compound & space group & theory & mean sound speed [km s⁻¹] \\
\hline
La3Ru2Mg4 & No. 12 & ML-r2SCAN meta-GGA & 2.14 \\